Compound & Space group & System & Functional & Remark & Result \\
\hline
anti-Ruddlesden-Popper Na$_{4}$OI$_{2}$(001) on a tetragonal ZnSnP$_{2}$(110) substrate & - & - & ML-r2SCAN+rVV10 with HSE06 band edges & - & valence offset (film less substrate) -0.23 eV \\
Zn3Ga2Ti3O12 & P1 & - & ML-r2SCANh & - & static dielectric constant 27.6 \\
Sr$_{3}$MgPtO$_{6}$ & R$\bar{3}$c & nitrogen dopant on an oxygen site & ML-DD-RSH-CAM & further charges may be stable & transition level above valence band (0/-1) 3.20 eV \\
TiSc & Pnma & - & ML-r2SCAN & - & plasma frequency 2.05 eV \\
CaRu$_{4}$B$_{4}$ & I4$_{1}$/acd & - & ML-r2SCAN & - & resistivity at 300 K 126 μΩ cm \\
trirutile Fe$_{2}$TeO$_{6}$ & - & - & ML-r2SCAN+U and HSE06 & - & static dielectric constant 16.2 \\
Ag2FeInTeSe3 & Cm & Se vacancy & ML-DD-RSH-CAM & further charges may be stable & transition level above valence band (0/-1) 1.05 eV \\
a-S$_{0.41}$Te$_{0.3}$Ge$_{0.29}$ & - & - & ML-r2SCAN with HSE06's shift & a learned potential made the glass; this method failed a lab check & estimated Tauc gap 1.04 eV \\
Ca$_{3}$Al$_{2}$In$_{2}$P$_{6}$ & P4/nmm & - & ML-r2SCAN & - & static dielectric constant 19.2 \\
bilayer Ca$_{2}$FeO$_{3}$Br & - & - & ML-r2SCAN+rVV10 & this method failed a lab check & work of separation 0.308 J/m² \\
a-Te$_{0.58}$Mg$_{0.42}$O$_{1.58}$ & - & - & ML-r2SCAN & a learned potential made the glass & static dielectric constant 14.6 \\
amorphous W61Ge35Si4 oxide & - & - & ML-r2SCAN+rVV10 & a learned potential made the glass & density 4.78 g/cm³ \\
SiO2 & R-3c & interstitial Ag & an ML model of the study of a defect (r2SCAN, against HSE06's band edges) & further charges may be stable & defect's formation energy in mid-gap, under the growth that favours it 2.54 eV \\
P-3m1 CaCd2As2(0001) on R-3m CuRhO2(10-11), fit 2 & - & - & ML-r2SCAN+rVV10 with HSE06 band edges & - & valence offset (film less substrate) 0.72 eV \\
La$_{4}$Rh$_{3}$ on a ZnS(001) substrate & - & - & ML-r2SCAN & - & interface energy -1.87 J/m² \\
monoclinic GaTe(20$\bar{1}$) on a B3 AlSb(110) substrate, fit 2 & - & - & ML-r2SCAN+rVV10 with HSE06 band edges & - & valence offset (film less substrate) -0.12 eV \\
ordered MnSn$_{0.5}$Si$_{0.5}$F$_{3}$ & Immm & - & ML-r2SCAN+U+rVV10 & - & estimated band gap 1.87 eV \\
Zr$_{11}$Ti$_{3}$IrN$_{12}$ & Cm & paired Ir-on-Zr and Zr-on-Ir antisites, charge: 0 & ML-r2SCAN & - & energy to exchange two nearby atoms 3.94 eV \\
Ge$_{1-x}$Sn$_{x}$ (x = 0.125)/GaAs$_{1-x}$P$_{x}$ (x = 0.0625) interface, coherently strained to (001)-oriented In$_{0.25}$Al$_{0.75}$As & - & - & ML-HSE06+SOC & this method failed a lab check & hole barrier from the first layer into the second 0.61 eV \\
amorphous zinc indium gallium oxide (Zn$_{0.76}$In$_{0.21}$Ga$_{0.03}$O$_{1.12}$) & - & - & ML-r2SCAN+rVV10 & a learned potential made the glass & formation energy -1.60 eV/atom \\
Nb$_{6}$InSn$_{6}$C$_{4}$ & R$\bar{3}$m & paired Nb-on-C and C-on-Nb antisites, charge: 0 & ML-r2SCAN & - & energy to exchange two nearby atoms 4.55 eV \\
FeF$_{3}$ & R$\bar{3}$c & sulfur dopant on a fluorine site & ML-HSE06 & further charges may be stable & transition level above valence band (+1/0) 3.09 eV \\
Y$_{2}$Mn$_{2}$La & P4/mbm & - & ML-r2SCAN & - & plasma frequency 2.09 eV \\
InSnS$_{3}$ & R$\bar{3}$ & - & ML-HSE06 & - & estimated band gap 1.07 eV \\